Surrogate-model predictions for materials that may not exist (not first-principles results).

| Formula | Functional | Film–substrate separation [angstrom] |
|---|---|---|
| interface between Y(0001) and Mo2N(001) (anti-anatase structure) | ML-r²SCAN+rVV10 | 2.2 |
| Sc(0001) on Al-ended Ti3AlC2(0001) (312 MAX structure) | ML-r²SCAN+rVV10 | 2.4 |
| interface between Pt(001) and BeAl2O4(101) (olivine structure) | ML-r²SCAN+rVV10 | 1.4 |
| interface between Ba(110) and SrF2(110) (fluorite structure) | ML-r²SCAN+rVV10 | 2.6 |
| Rh(001) on PbF2(111) (fluorite structure) | ML-r²SCAN+rVV10 | 2.0 |
| interface between Mo(110) and Si2N2O(110) (sinoite structure) | ML-r²SCAN+rVV10 | 1.9 |
| Cr(110) on SiC(10−10) (4H structure) | ML-r²SCAN+rVV10 | 1.7 |
| interface between Mo(110) and BeO(10−10) (wurtzite structure) | ML-r²SCAN+rVV10 | 2.3 |